Every entry in this file is a machine-learned estimate of what the listed functional would return, not a calculated or measured result. Some random noise has been added.

Note on Cr occupying one Zr site paired with one P atom in place of a host Hf atom at nearest-neighbour distance in HfZrO4 (Pc) (remark: all defects neutral): defect-defect binding energy with ML-predicted HSE06 is about 4.1 eV.
According to ML-predicted HSE06, the pair binding energy (energy of the isolated neutral defects minus that of the neutral pair) for a single Cr adatom taken up by a vacant Se site in monolayer WSe2 equals 2.17 eV.
Result for the S-on-O substitution and one W atom in an interstitial position in adjacent positions in the SnO2 lattice, ML-predicted HSE06 level, binding energy (neutral pair relative to its separate neutral parts, positive if bound): 0.1 eV.
The ML-predicted HSE06 data give the neutral-state binding energy for the Cr_Mo substitutional defect immediately neighbouring Te occupying one S site in bulk 2H-MoS2 as 0.29 eV.
[ML-predicted HSE06] The pair binding energy (energy of the isolated neutral defects minus that of the neutral pair) for the 1NN complex of a vacancy on the Ga sublattice with a single B atom replacing Ga in zinc-blende GaAs is 0.1 eV.
Here the neutral-state binding energy for Na at an interstitial site and F on the C sublattice on neighbouring sites in 3C-SiC is given by ML-predicted HSE06 as 3.2 eV.
